Approximate values from a learned model for known or invented materials (not simulated directly):

Q: What does ML-r2SCAN+rVV10 give for AtCsF2Tl2 in P2_1/m, monoclinic?
A: The θ_Debye is 104 K.

Q: What does ML-r2SCAN meta-GGA give for intermetallic MgAgGa2 in Cmcm, orthorhombic?
A: The θ_Debye is 272 K.